Estimates from a network trained on simulations for materials that may not exist.

CrSiPO6 (space group P42nm) was studied in ML-HSE, where its electronic permittivity equals 3.86.
Within ML-r²SCAN, monoclinic barium dodecahydro-closo-dodecaborate (space group #15) is found to have an electronic permittivity of 2.84.
Within ML-r²SCAN, hexagonal hafnium titanate (space group #189) is found to have an electronic permittivity of 5.70.
Within ML-r2SCAN+U and HSE06, tetragonal Sn₃Mn₅Ge₂O₁₅ (space group #84) is found to have an electronic permittivity of 3.93.
orthorhombic NbMg₂N₃ (space group #36) was studied in ML-r²SCAN, where its electronic permittivity equals 5.14.
Within ML-r²SCAN, triclinic Al₂BaSrSi₂N₆ (space group #1) is found to have an electronic permittivity of 4.65.
monoclinic SnGa₂Tc (space group #14) was studied in ML-HSE, where its electronic permittivity equals 20.6.
Within ML-r²SCAN, tetragonal Be₂TeSe (space group #122) is found to have an electronic permittivity of 6.32.
Within ML-HSEsol, tetragonal Cd₃MgTe₄ (space group #121) is found to have an electronic permittivity of 6.45.
Within ML-HSE, Li6BeO4 (space group P42/nmc) is found to have an electronic permittivity of 2.70.
tetragonal In₂TlKCl₈ (space group #82) was studied in ML-r²SCAN, where its electronic permittivity by r2SCAN equals 2.99.
Within ML-r²SCAN, monoclinic magnesium niobate (space group #15) is found to have an electronic permittivity by r2SCAN of 4.22.